SrY8Co4 in Amm2 by ML-r2SCAN meta-GGA → predicted band gap 0.00 eV
Ta-Cr-Ru compound Ta$_{3}$CrRu in Cmcm by ML-r2SCAN meta-GGA → predicted band gap 0.00 eV